# Output of a DFT surrogate for real and hypothetical materials (not simulated directly)

We ran ML-r2SCAN+U and HSE06 on SeSnO4 (C2/m) and found that its static dielectric constant is 12.0.
We ran ML-RPBE on a (221)-oriented surface of Ru2IrP2 (Pnnm, orthorhombic) and found that its ΔE_H (RPBE) is -0.44 eV.
When the Ru(11-20)–1L WSe2 interface is calculated with ML-r2SCAN+rVV10, the work per unit area to rigidly separate the interface is 1.42 J/m².
We ran ML-r2SCAN+rVV10 on ZrTi9Ge3BIr (P-3m1, trigonal) and found that its predicted band gap Eg is 0.00 eV.
When a gadolinium-on-antimony antisite in Li3GdSb2 (P-3m1, trigonal) is calculated with ML-r2SCAN with HSE06 band edges (remark: further charges may be stable), the (-/0) defect level above the top of the valence band is 0.17 eV.
When largely disordered LuZn on amorphous ZrO2 with 2 O/nm² between them is calculated with ML-DFT (r2SCAN) (remark: a learned potential made the glass; this method failed a lab check), the effective gate work function φm,eff is 3.48 eV.
When a (0001)-oriented surface of Ba6PtRu2O12Cl2 (P-3m1, trigonal) (from the bulk band edges) is calculated with ML-DFT (r2SCAN), the VBM depth below vacuum is 4.46 eV.
We ran ML-r2SCAN+U on Mn2GaO2(BO3) (Pbam, orthorhombic) and found that its E_form is -2.28 eV/atom.
When B2P2O7F2 (P1, triclinic) is calculated with ML-hybrid DFT (HSE06), the clamped-ion dielectric permittivity ε(∞) is 2.27.
We ran ML-r2SCAN and r2SCAN+rVV10 on YIn(PO4)2 (I-4m2, tetragonal) and found that its static dielectric constant is 9.3.
We ran ML-r2SCAN+rVV10 on non-crystalline (La2O3)0.613(ZrO2)0.387 (remark: a learned potential made the glass) and found that its modulus of elasticity in tension is 88 GPa.
When non-crystalline (GeO2)0.919(Sc2O3)0.081 is calculated with ML-DFT (r2SCAN) (remark: a learned potential made the glass), the formation energy E_f is -2.26 eV/atom.